{"formula": "film of Pd on CdSe(10-10)", "xc": "ML-r2SCAN meta-GGA", "interfacial energy [J/m2]": 0.49}